Estimates from a network trained on simulations for possibly hypothetical materials.

ML-DFT (r2SCAN) run on HfV4Ru5 (space group P4/mmm, #123) finished: bulk over shear modulus = 2.6
ML-DFT (r2SCAN) run on La3AlZn7Fe14O34 (space group P-1, #2) finished: electron polaron mass = 4 m_e
ML-DFT (r2SCAN) run on La2Mg17 (space group R-3m, #166) finished: resistivity times mean free path = 27 ×10⁻¹⁶ Ω m²
ML-DFT (r2SCAN) run on NiPt2Mg3 (space group P4/mmm, #123) finished: resistivity times mean free path = 12 ×10⁻¹⁶ Ω m²
ML-DFT (r2SCAN) run on Ti10ZnMo4Ir3C12 (space group R-3m, #166) finished: mean sound speed = 4.8 km/s
ML-DFT (r2SCAN) run on LaSc2Co (space group Cmcm, #63) finished: rms Fermi velocity = 2.3 ×10⁵ m/s
ML-DFT (r2SCAN) run on Ta4N5 (space group I4/m) finished: lowest plasma frequency = 2.7 eV
ML-DFT (r2SCAN) run on Ca3Si3Ge2 (space group Cmcm, #63) finished: permittivity at 633 nm (ε1) = 3
ML-DFT (r2SCAN) run on Ca6Co(BN2)2N3 (space group P21212, #18), T = 300 K finished: frequency below which heat is carried (50%) = 71 cm-1
ML-DFT (r2SCAN) run on MgBa3Ir (space group Imma, #74) finished: interband ε2 (5 eV) = 2.8
ML-r2SCAN+U run on MnGeTeO6 (space group P-31c, #163) finished: vibrational free energy (100 K) = 74 meV/atom
ML-DFT (r2SCAN) run on SrIn4 (space group C2/m, #12) finished: absorption of a small sphere in water (700 to 1350 nm) = 3.8 μm²/μm³
ML-DFT (r2SCAN) run on LuMn4Ge3N (space group Cmcm, #63) finished: magnetisation = 0.00 T
ML-DFT (r2SCAN) run on NdPdLa (space group Pmm2) finished: Poisson ratio = 0.37
ML-hybrid DFT (HSE06) run on Ti2V6O19 (space group I4/m, #87) finished: net magnetic moment = 0.00 μB per atom
ML-DFT (r2SCAN) run on BaSr6Cu9Si2Ir3 (space group Pmma, #51) finished: mean interband ε2 from 800 to 2500 nm = 28